| Crystal | Space group | Case | Theory | Remark | Result |
|---|---|---|---|---|---|
| TaTmO<sub>4</sub> | No. 5 | tantalum on the thulium site, at the chemical potential limit most favorable to the defect | ML-r2SCAN with HSE06 band edges | further charges may be stable | formation energy with Fermi level in mid gap -1.6 eV |
| CdBeTe<sub>2</sub> | No. 122 | tellurium on the cadmium site, at the chemical potential limit most favorable to the defect | ML-r2SCAN+rVV10 with HSE06 band edges | further charges may be stable | formation energy with Fermi level in mid gap 1.6 eV |
| LaB<sub>3</sub>O<sub>6</sub> | No. 72 | cobalt dopant on a lanthanum site, at the chemical potential limit most favorable to the defect | ML-r2SCAN with HSE06 band edges | further charges may be stable | formation energy with Fermi level in mid gap 1.7 eV |
| ReLi<sub>5</sub>O<sub>6</sub> | No. 12 | ruthenium dopant on a rhenium site, at the chemical potential limit most favorable to the defect | ML-r2SCAN with HSE06 band edges | further charges may be stable | formation energy with Fermi level in mid gap 1.2 eV |
| InSbO<sub>4</sub> | No. 14 | gold dopant on an indium site, at the chemical potential limit most favorable to the defect | ML-r2SCAN with HSE06 band edges | further charges may be stable | formation energy with Fermi level in mid gap 2.1 eV |
| GaAsSeS3 | P1 | interstitial Ga, in the growth that favours it most | ML-r2SCAN with HSE06 band edges | further charges may be stable | formation energy with Fermi level in mid gap 2.4 eV |
| MoN<sub>2</sub> | No. 187 | carbon dopant on a nitrogen site | an ML model of the study of a defect (r2SCAN, against HSE06's band edges) | further charges may be stable | defect's formation energy in mid-gap, under the growth that favours it 0.7 eV |
| InGaSe3 | P-31m | Ga vacancy, in the growth that favours it most | ML-r2SCAN with HSE06 band edges | further charges may be stable | formation energy with Fermi level in mid gap 1.3 eV |
| Mo2SiO5 | P21/c | interstitial H, in the growth that favours it most | ML-r2SCAN with HSE06 band edges | further charges may be stable | formation energy with Fermi level in mid gap 1.5 eV |
| PbSrF<sub>6</sub> | No. 148 | fluorine vacancy, at the chemical potential limit most favorable to the defect | ML-r2SCAN with HSE06 band edges | further charges may be stable | formation energy with Fermi level in mid gap 0.7 eV |
| La₂NHF₂ | #72 | sulfur substitutional on fluorine (S_{F}) | an ML model of the study of a defect (r2SCAN, against HSE06's band edges) | further charges may be stable | defect's formation energy in mid-gap, under the growth that favours it 1.8 eV |
| Ti<sub>2</sub>PtBa<sub>4</sub>O<sub>10</sub> | No. 64 | potassium dopant on a barium site, at the chemical potential limit most favorable to the defect | ML-r2SCAN with HSE06 band edges | further charges may be stable | formation energy with Fermi level in mid gap -0.4 eV |
| Ca<sub>3</sub>Sb<sub>2</sub> | No. 164 | arsenic dopant on an antimony site, at the chemical potential limit most favorable to the defect | ML-r2SCAN+rVV10 with HSE06 band edges | further charges may be stable | formation energy with Fermi level in mid gap 0.1 eV |
| AlGaN<sub>2</sub> | No. 122 | germanium dopant on an aluminum site, at the chemical potential limit most favorable to the defect | ML-r2SCAN with HSE06 band edges | further charges may be stable | formation energy with Fermi level in mid gap -0.1 eV |
| MnAsO4 | Pnma | Ni on As's site, in the growth that favours it most | ML-r2SCAN with HSE06 band edges | further charges may be stable | formation energy with Fermi level in mid gap 3.3 eV |
| V<sub>2</sub>O<sub>9</sub>Se<sub>2</sub> | No. 14 | chromium dopant on a vanadium site, at the chemical potential limit most favorable to the defect | ML-r2SCAN+rVV10 with HSE06 band edges | further charges may be stable | formation energy with Fermi level in mid gap 1.3 eV |
| In<sub>2</sub>SrP<sub>2</sub> | No. 194 | hydrogen at an interstitial site, at the chemical potential limit most favorable to the defect | ML-r2SCAN+rVV10 with HSE06 band edges | further charges may be stable | formation energy with Fermi level in mid gap 1.6 eV |
| CdS | No. 186 | lithium dopant on a cadmium site, at the chemical potential limit most favorable to the defect | ML-r2SCAN+rVV10 with HSE06 band edges | further charges may be stable | formation energy with Fermi level in mid gap 0.4 eV |
| InSbSe | No. 6 | hydrogen at an interstitial site, at the chemical potential limit most favorable to the defect | ML-r2SCAN+rVV10 with HSE06 band edges | further charges may be stable | formation energy with Fermi level in mid gap 1.6 eV |
| MoK<sub>2</sub>OCl<sub>5</sub> | No. 62 | sulfur dopant on a chlorine site, at the chemical potential limit most favorable to the defect | ML-r2SCAN with HSE06 band edges | further charges may be stable | formation energy with Fermi level in mid gap 1.4 eV |
| PbCO<sub>3</sub> | No. 62 | sulfur dopant on an oxygen site, at the chemical potential limit most favorable to the defect | ML-r2SCAN with HSE06 band edges | further charges may be stable | formation energy with Fermi level in mid gap 0.8 eV |
| MnLi<sub>6</sub>O<sub>4</sub> | No. 137 | lithium interstitial, at the chemical potential limit most favorable to the defect | ML-r2SCAN with HSE06 band edges | further charges may be stable | formation energy with Fermi level in mid gap 1.2 eV |
| RhSbSe<sub>3</sub> | No. 62 | antimony interstitial, at the chemical potential limit most favorable to the defect | ML-r2SCAN with HSE06 band edges | further charges may be stable | formation energy with Fermi level in mid gap 2.8 eV |
| ZnMo2O7 | R-3 | Mo vacancy, in the growth that favours it most | ML-r2SCAN with HSE06 band edges | further charges may be stable | formation energy with Fermi level in mid gap 6.2 eV |